Estimated by a model fitted to DFT

ML-estimated r²SCAN+rVV10 run on film of fcc Au(110) on trigonal GaPO4(10-12) (remark: this method failed a lab check: work of separation) finished: work of separation = 1.04 J/m^2
ML-estimated r²SCAN+rVV10 run on P42/mnm MoO2(100) on Fm-3m Ag(100) finished: work of separation = 0.86 J/m^2
ML-estimated r²SCAN+rVV10 run on film of C15 ZrW2(111) on 4H-CdBr2(0001) [4H polytype] (remark: this method failed a lab check: work of separation) finished: work of separation = 1.36 J/m^2
ML-estimated r²SCAN+rVV10 run on P4/mmm TiAlN2(001) [rock salt (100)] on Fd-3m PrMg2(100) finished: work of separation = 1.69 J/m^2
ML-estimated r²SCAN+rVV10 run on film of cubic Rb2O(111) on cubic NaCl(100) finished: work of separation = 0.21 J/m^2
ML-estimated r²SCAN+rVV10 run on film of tetragonal WSi2(110) on cubic TiW(111) [bcc (111)] finished: work of separation = 4.61 J/m^2
ML-estimated r²SCAN+rVV10 run on film of trigonal SnSe2(0001) on hexagonal BaAgP(0001) finished: work of separation = 0.77 J/m^2
ML-estimated r²SCAN+rVV10 run on film of tetragonal BaS3(101) on orthorhombic Ba2ZnBi2(110) finished: work of separation = 0.64 J/m^2